Surrogate-model predictions

1. film of Rh2P(111) on CoSn(0001): surrogate r²SCAN+rVV10 W_sep 2.9 J m⁻²
2. film of YNi2(111) on Ti3AlN(111): surrogate r²SCAN+rVV10 W_sep 3.23 J m⁻²
3. film of Sn(100) on TmTl(100): surrogate r²SCAN+rVV10 W_sep 2.27 J m⁻²
4. film of Ru5Si3(010) on CdP2(010): surrogate r²SCAN+rVV10 (remark: this method failed a lab check: work of separation) W_sep 1.97 J m⁻²
5. Rh(001)/LaInO3(100): surrogate r²SCAN+rVV10 (remark: this method failed a lab check: a work of adhesion's change between two substrates) W_sep 2.12 J m⁻²
6. film of LaRu2(111) on CoPt(101): surrogate r²SCAN+rVV10 W_sep 3.38 J m⁻²
7. film of Ta2Se(001) on MgSc2S4(100): surrogate r²SCAN+rVV10 (remark: this method failed a lab check: work of separation) W_sep 0.35 J m⁻²
8. film of TmIn3(111) on Zr2Se(010): surrogate r²SCAN+rVV10 W_sep 2.07 J m⁻²